The (001) surface of Ga₃MnO₆ [P1̄, no. 2] was studied in ML-r2SCAN, where its valence band maximum below the vacuum level equals 5.92 eV.

R-3m KLaO2(0001) on Fddd SrN6(001) was studied in ML-r²SCAN+rVV10 with HSE06 band edges, where its ΔE_v (KLaO₂ relative to SrN₆) equals 3.76 eV.